Estimates, from a fitted model

For each compound: ML-estimated elastic modulus E [gigapascals]; ML-estimated room-temperature thermal conductivity [W m⁻¹ K⁻¹]; ML-estimated shear modulus [GPa]; ML-estimated hardness [GPa]; ML-estimated melting point T_m [K]
Ti$_2$SiN is 300 42 117 5.9 2243
Nd$_{1.77}$Ca$_{3.23}$Ge$_4$ is 90 6.7 38.8 3.58 1698
Fe2S3 is 100 5.1 37.9 3.01 1193
Cu$_3$Ru is 160 34 59 2.76 1332
Ti$_6$MnSiC$_4$ is 310 13 129 7.8 2414
Si$_{0.6}$Sn$_{0.4}$O$_2$ is 160 11 64 9.5 1838
LuNiF is 140 15 51 6.2 1628
LiNdGe is 100 2.4 41.7 3.73 1524
Ti$_{0.62}$Ta$_{0.38}$C is 517 39 216 31.7 3389
Li$_2$AgAs is 79 2.3 31.7 2.17 1123
KMoP$_3$O$_{11}$ is 59 2.8 23.9 5.1 987
Hf$_{0.05}$Zr$_{0.95}$C$_{0.96}$ is 400 30 168 25.4 3627
Gd$_{4.62}$CoBa$_{0.38}$ (F$\bar{4}$3m, no. 216) is 48 1.0 18.8 1.48 1092
Al$_2$(CoSi)$_3$ is 240 48 91 11.1 1562
In$_4$N is 65 12 25.6 1.88 625
V$_2$FeLiO$_7$ is 100 3.0 40.5 5.8 1201
Ni$_{0.4}$Cr$_{2.6}$Ge is 210 5.6 82 7.7 1506
Ti$_{0.74}$V$_{0.26}$N is 420 26 170 21.6 2748
B$_2$Co$_2$In is 240 24 98 9.2 1414
Mn$_{0.98}$W$_{0.02}$Ge is 160 5.6 64 5.6 1196
Ta$_{0.3}$Fe$_{0.7}$ is 280 11 104 17.2 2007
YSi$_6$ is 130 13 53 8.3 1211
PdNbTaTiZrC$_5$ is 330 14 131 16.6 2464
Ti4.872La0.05Ge2.173Al0.906 (P63/mcm) is 200 6.8 78 9.4 1996
Zr$_{0.96}$Y$_{0.04}$O$_{1.971}$ (P4$_2$/nmc, no. 137) is 210 4.6 80 10.8 2523
H$_{0.5}$Hf$_{0.5}$N is 170 7.9 66 10.0 1673
Ni2Cu is 190 120 70 2.22 1427
Al$_{0.85}$Ga$_{3.15}$Er$_2$O$_9$ is 230 4.4 85 13.8 1964
AlMoC is 290 20 116 6.6 2098
Lu$_2$Fe is 67 5.0 25.4 2.84 1275